Dy2O3(110) grown on LaSF(001) by ML-r2SCAN+rVV10 with HSE06 band edges (remark: 4f levels left out) => valence band step from LaSF to Dy2O3 -0.89 eV